{"compound": "Cu12Ga4O3Te9", "space_group": "P-1", "method": "ML-PBEsol+U", "remark": "without LO-TO splitting", "top optical phonon [cm-1]": 532}
{"compound": "FeO8Pt2Sb", "space_group": "P2", "method": "ML-r²SCAN+U", "remark": "without LO-TO splitting", "top optical phonon [cm-1]": 740}
{"compound": "Ca3La", "space_group": "P63/mmc", "method": "ML-r²SCAN", "remark": "without LO-TO splitting", "top optical phonon [cm-1]": 165}
{"compound": "La(HCO2)3", "space_group": "R3m", "method": "ML-r²SCAN", "remark": "without LO-TO splitting", "top optical phonon [cm-1]": 3033}
{"compound": "CMo2Tc", "space_group": "R-3m", "method": "ML-r²SCAN", "remark": "without LO-TO splitting", "top optical phonon [cm-1]": 569}
{"compound": "SnSeI2O7", "space_group": "Pc", "method": "ML-r²SCAN+rVV10", "remark": "without LO-TO splitting", "top optical phonon [cm-1]": 850}
{"compound": "Bi3CrO7", "space_group": "C2221", "method": "ML-r²SCAN+U", "remark": "without LO-TO splitting", "top optical phonon [cm-1]": 653}
{"compound": "Ca7P4Sr7V2", "space_group": "Cmcm", "method": "ML-r²SCAN+rVV10", "remark": "without LO-TO splitting", "top optical phonon [cm-1]": 316}
{"compound": "CoSe8V3", "space_group": "Cm", "method": "ML-r²SCAN+U+rVV10", "remark": "without LO-TO splitting", "top optical phonon [cm-1]": 350}
{"compound": "Bi3NpRb3S8", "space_group": "R3", "method": "ML-r²SCAN+rVV10", "remark": "without LO-TO splitting", "top optical phonon [cm-1]": 296}
{"compound": "RbScSe2", "space_group": "R-3m", "method": "ML-r²SCAN", "remark": "without LO-TO splitting", "top optical phonon [cm-1]": 261}
{"compound": "Nb2NiRuSn2", "space_group": "I-42d", "method": "ML-r²SCAN", "remark": "without LO-TO splitting", "top optical phonon [cm-1]": 255}
{"compound": "O2Rb2Zn", "space_group": "P-6m2", "method": "ML-r²SCAN", "remark": "without LO-TO splitting", "top optical phonon [cm-1]": 621}
{"compound": "CaThMn3Bi3Sb9", "space_group": "Im-3", "method": "ML-r²SCAN", "remark": "without LO-TO splitting", "top optical phonon [cm-1]": 194}
{"compound": "Al2Mg3P4", "space_group": "P-42m", "method": "ML-r²SCANh", "remark": "without LO-TO splitting", "top optical phonon [cm-1]": 454}
{"compound": "Bi2GaMnO6", "space_group": "P1", "method": "ML-r²SCAN+U", "remark": "without LO-TO splitting", "top optical phonon [cm-1]": 665}
{"compound": "TlNi15AlSi7O32", "space_group": "Cm", "method": "ML-r²SCAN", "remark": "without LO-TO splitting", "top optical phonon [cm-1]": 927}
{"compound": "Be2F8K3Na", "space_group": "Ima2", "method": "ML-r²SCAN", "remark": "without LO-TO splitting", "top optical phonon [cm-1]": 877}
{"compound": "MoNi3O7Sb", "space_group": "P-1", "method": "ML-r²SCAN+U", "remark": "without LO-TO splitting", "top optical phonon [cm-1]": 731}
{"compound": "CuFeO7P2", "space_group": "P-4m2", "method": "ML-r²SCAN+U", "remark": "without LO-TO splitting", "top optical phonon [cm-1]": 1165}
{"compound": "AlNaSe2", "space_group": "I-42d", "method": "ML-HSE06+D3", "remark": "without LO-TO splitting", "top optical phonon [cm-1]": 388}
{"compound": "Ca2Nb2O7", "space_group": "C2/m", "method": "ML-r²SCAN", "remark": "without LO-TO splitting", "top optical phonon [cm-1]": 894}
{"compound": "ReTcSb2O12", "space_group": "Fm-3m", "method": "ML-r²SCAN", "remark": "without LO-TO splitting", "top optical phonon [cm-1]": 1023}
{"compound": "Cs2F6RbSc", "space_group": "P1", "method": "ML-r²SCAN", "remark": "without LO-TO splitting", "top optical phonon [cm-1]": 517}
{"compound": "Bi5CoFe4O15", "space_group": "P1", "method": "ML-r²SCAN+U+rVV10", "remark": "without LO-TO splitting", "top optical phonon [cm-1]": 708}
{"compound": "Ag2GeSbP4Se7", "space_group": "P-1", "method": "ML-r²SCAN", "remark": "without LO-TO splitting", "top optical phonon [cm-1]": 445}
{"compound": "Nd2S9W2", "space_group": "P21/c", "method": "ML-r²SCAN", "remark": "without LO-TO splitting", "top optical phonon [cm-1]": 499}
{"compound": "AsGe2Si3", "space_group": "R-3m", "method": "ML-r²SCAN", "remark": "without LO-TO splitting", "top optical phonon [cm-1]": 478}
{"compound": "Gd2Sb3Te9Y", "space_group": "R3m", "method": "ML-r²SCAN+rVV10", "remark": "without LO-TO splitting", "top optical phonon [cm-1]": 180}
{"compound": "CuPtS3Sc3Zr2", "space_group": "P-6m2", "method": "ML-r²SCAN", "remark": "without LO-TO splitting", "top optical phonon [cm-1]": 336}
{"compound": "Fe9TaW2", "space_group": "R-3m", "method": "ML-r²SCAN", "remark": "without LO-TO splitting", "top optical phonon [cm-1]": 376}
{"compound": "CaO4Te", "space_group": "Pbcn", "method": "ML-r²SCAN", "remark": "without LO-TO splitting", "top optical phonon [cm-1]": 790}